Machine-learning estimates, not calculations

Calculations on Be on In's site next to C on In's site in bixbyite In2O3 (Ia-3) with ML-predicted HSE (remark: shallow levels aren't counted) yield a transition level above valence band (+3/+2) of 0.23 eV.

Calculations on Si_Zr–Zn_Zr in monoclinic ZrO2 (P2_1/c, no. 14) with surrogate HSE (remark: shallow levels aren't counted) yield a transition level above valence band (-2/-3) of 5.13 eV.

With ML-estimated HSE, we obtain for As on Zr's site next to La on Zr's site in HfZrO4 (Pc) (an ordered alloy) (remark: shallow levels aren't counted) a transition level above valence band (-2/-4) of 4.84 eV.

With ML-HSE, we obtain for Ba_Si–Hf_Si in beta-Si3N4 (remark: shallow levels aren't counted) a transition level above valence band (-1/-2) of 2.43 eV.

Calculations on Cr_i–H_i in beta-Ga2O3 with estimated HSE (remark: shallow levels aren't counted) yield a transition level above valence band (+2/+1) of 3.18 eV.

Calculations on Si_Al–Si_O in α-Al2O3 with ML-HSE (remark: shallow levels aren't counted) yield a transition level above valence band (-1/-3) of 7.35 eV.

Calculations on C_i–Cr_i in polar orthorhombic HfO2 (Pca2_1, no. 29) with surrogate HSE (remark: shallow levels aren't counted) yield a transition level above valence band (+6/+5) of 2.48 eV.

With ML-estimated HSE, we obtain for Ba_La–Nb_La in hexagonal La2O3 (P-3m1, no. 164) (remark: shallow levels aren't counted) a transition level above valence band (-1/-2) of 5.06 eV.

With surrogate HSE, we obtain for Re_Si–W_Si in sinoite (Si2N2O) (remark: shallow levels aren't counted) a transition level above valence band (+4/+3) of 0.19 eV.

Calculations on Al on Si's site next to interstitial Cr in ZrSiO4 (I41/amd) with ML-predicted HSE (remark: shallow levels aren't counted) yield a transition level above valence band (+2/+1) of 2.3 eV.

With ML-HSE, we obtain for Sr_Si–O_i in zinc-blende Si0.5Ge0.5 (chemically ordered alloy) (remark: shallow levels aren't counted) a transition level above valence band (0/-1) of 0.65 eV.

With ML-predicted HSE, we obtain for Br on O's site next to interstitial Cu in rutile GeO2 (P42/mnm) (remark: shallow levels aren't counted) a transition level above valence band (+3/+2) of 1.37 eV.